Surrogate-model predictions

[ML-predicted HSE06] C-type Y2O3, Ti occupying one Y site in the first coordination shell of the S_O substitutional defect (remark: shallow levels aren't counted): distance of the 0/-1 level below the conduction band = 0.74 eV
[ML-predicted HSE06] monoclinic HfO2 in P21/c, B_Hf substitution next to a N_i interstitial (remark: shallow levels aren't counted): +4/+2 transition level relative to the CBM (downward) = 5.09 eV
[ML-HSE06] α-quartz SiO2, extra, interstitial Cu atom next to a Na atom at an interstitial site (remark: shallow levels aren't counted): transition level below conduction band (+2/0) = 3.32 eV
[estimated HSE06] bulk hexagonal BN, substitutional Nb on the B sublattice next to Sr in place of one B atom (remark: shallow levels aren't counted): +2/+1 thermodynamic level below the CBM = 4.78 eV
[ML-estimated HSE06] bixbyite Sc2O3, cobalt atom at an interstitial site beside tellurium substituting for oxygen (remark: shallow levels aren't counted): energy of the 0/-1 transition below the conduction band bottom = 0.64 eV
[surrogate HSE06] anatase TiO2 in I41/amd, interstitial N atom immediately neighbouring Br on the O sublattice (remark: shallow levels aren't counted): +2/+1 thermodynamic level below the CBM = 1.37 eV
[surrogate HSE06] zinc-blende ZnSe in F-43m, C_Se-O_i pair (remark: shallow levels aren't counted): depth of the -1/-2 level below the CBM = 1.02 eV
[estimated HSE06] β-Ga2O3, F on O's site next to Re on Ga's site (remark: shallow levels aren't counted): ε(+3/+2) measured down from the conduction band edge = 2.16 eV
[ML-estimated HSE06] ZnTe in F-43m, Al atom occupying a Zn site next to a V_Te vacancy (remark: shallow levels aren't counted): ε(+3/+1) measured down from the conduction band edge = 1.61 eV
[surrogate HSE06] wurtzite GaN, As_N-Si_N pair (remark: shallow levels aren't counted): energy of the +3/+2 transition below the conduction band bottom = 3.01 eV
[ML-HSE06] 3C-SiC in F-43m, N_C-Co_i complex (remark: shallow levels aren't counted): E_C − ε(+2/+1) = 0.18 eV
[surrogate HSE] wurtzite zinc(II) oxide, interstitial Fe next to interstitial vanadium (remark: shallow levels aren't counted): (+3/+2) level's depth below the conduction band minimum = 1.14 eV